Neural-network predictions for real and hypothetical materials (not simulated directly).

We ran ML-r2SCAN on Ba$_3$Ti$_2$O$_7$ (space group I4/mmm) and found that its hole Fröhlich parameter α$_h$ is 3.7.